Compound & Symmetry & Functional & B$_{0}$ [GPa] \\
\hline
MgZr$_{5}$Al$_{3}$ & P6$_{3}$/mcm & ML-r2SCAN & 101 \\
Mg$_{2}$Ga$_{2}$W$_{4}$Fe$_{3}$ & P6$_{3}$mc & ML-r2SCAN & 153 \\